Estimated by a model fitted to DFT

{"compound": "monoclinic HfO2", "system": "nearest-neighbor pair of a Cu_i interstitial and Al at a Hf site", "method": "estimated HSE06", "remark": "shallow levels aren't counted", "0/-2 level, VBM-referenced [eV]": 5.15}